Surrogate-model predictions

crystal  method  remark  separation work [J/m2]
hexagonal WN(0001) grown on rhombohedral RbLaS2(10-14)  ML-r²SCAN+rVV10  this method failed a lab check: work of separation  1.6